This document contains no calculations or measurements, only machine-learned estimates of what each named method would give. Some random noise has been added.

The estimated HSE06 prediction for the pair binding energy (neutral charge states, negative if unbound) of a single Na atom replacing B paired with the Sr-on-B substitution at nearest-neighbour distance in cubic BN is about 1.41 eV.
Property: complex binding energy (sum of the two neutral formation energies minus that of the neutral pair); system: an interstitial Al atom adjacent to an interstitial Ta atom in zinc-blende GaSb; estimated HSE06 value: about 1.03 eV.
For the pair dissociation energy (energy needed to split the neutral pair into isolated neutral defects) for the nearest-neighbour configuration of substitutional Be on the Zn site and Cl at a site normally held by O in ZnO (P63mc), the estimated HSE06 value is 0.8 eV.
Note on the 1NN complex of the La-on-Al substitution with a single Hf interstitial in AlAs: binding energy (neutral pair relative to its separate neutral parts, positive if bound) with estimated HSE06 is 0.7 eV.
Note that the estimated HSE06 binding energy for Sr occupying one La site as a nearest neighbour of the Se_O substitutional defect in La2O3 (remark: all defects neutral) is 0.7 eV.
Within estimated HSE06, the binding energy for substitutional H on the Se site paired with an adsorbed Mo atom at nearest-neighbour distance in monolayer MoSe2 (remark: all defects neutral) comes to 1.94 eV.
The value we adopt for the estimated HSE06 neutral complex binding energy of HfZrO4 (Pc) with the Mn_i defect sitting right next to one As atom in place of a host O atom is about 3.06 eV.
If you need the association energy (energy released on pairing, with all species neutral) for a defect pair in zinc-blende CdTe with Bi on the Cd sublattice next to a single H atom replacing Te, estimated HSE06 gives 1.21 eV.
What does estimated HSE06 give for the defect-pair binding energy of Hf at an interstitial site paired with an interstitial Na atom at nearest-neighbour distance in bixbyite In2O3 (remark: all defects neutral)? about -0.41 eV.
The estimated HSE06 functional places the binding energy (energy released when two neutral defects form a neutral pair) for a pair of adjacent defects in BN (F-43m) comprising a single N vacancy and a single Cu atom replacing B at 6.3 eV.
According to estimated HSE06, the binding energy (energy released when two neutral defects form a neutral pair) for a pair of adjacent defects in tetragonal SrTiO3 comprising one Sb atom in place of a host O atom and the Mo interstitial equals 3.0 eV.
Using estimated HSE06, we find that the neutral-state binding energy for a single S vacancy in the first coordination shell of Na on the W sublattice in monolayer WS2 is 1.9 eV.
What does estimated HSE06 give for the binding energy (drop in energy from two distant neutral defects to one neutral pair) of a complex of substitutional C on the W site and an added O atom on top of the layer at nearest-neighbour separation in monolayer WS2? 0.93 eV.
For the Co_i defect immediately neighbouring the C_i defect in quartz-type GeO2 (remark: all defects neutral), the estimated HSE06 defect-pair binding energy is about 3.98 eV.
